Rough figures, taken from calculations and perturbed at random.

Density functional theory with approximate hybrid DFT (HSE06) puts the E_bind (neutral pair from neutral constituents, > 0 is attractive) for vanadium (V, which isn't a vacancy) on Si's site next to a vacancy of Si in 4H-SiC (P63mc) (remark: vanadium_Si–v_Si(0) can rearrange into a lower defect; vanadium_Si–v_Si can rearrange into a lower defect; v_Si can rearrange into a lower defect) at about 1.03 eV.
Turning to the TlV/HfO₂ interface (remark: a learned potential made the glass), the approximate DFT (r2SCAN) rigid work of separation amounts to 0.63 J/m^2.
If you need the most negative segregation energy for Sr solute in Pd at 400 K, approximate DFT (r2SCAN) gives -1.59 eV.
Modelling antimony in hexagonal close-packed cobalt at 600 K with approximate DFT (r2SCAN), one finds that the free energy of grain boundary segregation is about -0.1 eV.
In approximate hybrid DFT (HSE06), the donor ionization energy (+1/0) associated with a substitutional Be impurity at the Ga site complexed with a substitutional Ca impurity at the Ga site in β-gallium oxide (remark: the host may rearrange around Be_Ga–Ca_Ga(+1)) is about 3.45 eV.
Approximate hybrid DFT (HSE06) | a substitutional Sn impurity at the Hf site complexed with a substitutional Sr impurity at the Hf site in monoclinic hafnium oxide (P2₁/c) (remark: the host may rearrange around Sn_Hf–Sr_Hf(+1); a lower state of Sn_Hf–Sr_Hf(+1) may be missing; the host may rearrange around Sn_Hf–Sr_Hf(0)) | (+1/0) charge transition level above the VBM | about 0.61 eV
System: sulfur occupying the phosphorus site at the boundary between the In₀.₅Al₀.₅P layer and the underlying In₀.₅Ga₀.₅P(001) (1.55×10¹⁴ per cm²); functional: approximate DFT (r2SCAN); energy of the P-site substitutional defect in the first atomic layer on the In₀.₅Ga₀.₅P side, relative to the primary interface site: -0.02 eV.
Approximate DFT (r2SCAN) | Cl solute in Mo at 500 K | free energy of grain boundary segregation | -2.29 eV
Here the maximum saddle-point energy of jumps in which the solute moves for S migration by the vacancy mechanism in Al2O3 (C2/m, θ-phase, on O's site, paired with a vacancy of O, charge +2) is given by approximate DFT (r2SCAN) as 1.3 eV.
In the approximate DFT (r2SCAN) description of Ru on amorphous ZrO2 (remark: a learned potential made the glass), the rigid work of separation is about 2.04 J/m^2.
System: the Cu₃Mo/SiO₂ interface (remark: a learned potential made the glass); functional: approximate DFT (r2SCAN); rigid work of separation: about 0.1 J/m^2.
Entry for nitrogen occupying the arsenic site at the boundary between the AlAs layer and the underlying GaAs(001) (1.56×10¹⁴ per cm²): approximate hybrid DFT (HSE06) impurity energy difference (AlAs bulk minus GaAs bulk) = about -1.24 eV.
Within approximate DFT (r2SCAN), the energy of segregation from the silicon interior to the interface for H as an interstitial at the interface of Si0.75Ge0.25 on Si(110) (1.19×10¹⁴ per cm²) (remark: the alloy is an ordered stand-in) comes to 0.02 eV.
Approximate DFT (r2SCAN) puts the energy barrier for three-dimensional migration for La interstitial migration in tetragonal strontium titanate (triply positive) (remark: In r2SCAN a form with the displaced host atom further from the guest, or the host further rearranged, lies up to 0.8 eV below the lowest compact form) at 1.34 eV.
Applied to a substitutional N impurity at the O site complexed with H at an interstitial site in rutile tin dioxide, approximate hybrid DFT (HSE06) gives the metastable (+3/+2) charge transition level above the VBM as 0.3 eV.
As for Si₀.₅Ge₀.₅ on (110) Si with C substitution for either Ge or Si at the interface (0.6×10¹⁴ per cm²) (remark: the alloy is an ordered stand-in), the shift in band alignment of Si₀.₅Ge₀.₅ with respect to silicon with approximate DFT (r2SCAN) comes out at about -0.01 eV.
Approximate DFT (r2SCAN) puts the upper limit on E_mig for 3D diffusion for W interstitial migration in ordered ferroelectric HZO (net charge +6) (remark: r2SCAN's barrier changed by -1.08 eV from the smaller supercell to the larger, so it may not be converged in the cell's size; In r2SCAN a form with the displaced host atom further from the guest, or the host further rearranged, lies up to 0.8 eV below the lowest compact form; The r2SCAN search in 96 sites also met a path whose top is at only about 2.0 eV) at 3.86 eV.
In this work, the electron barrier from ZrS₂ into WTe₂ for the 2D heterostructure WTe₂/ZrS₂ (remark: unreliable, as it has next to no gap) at the approximate r2SCAN+rVV10 with HSE06 band edges level is 0.95 eV.
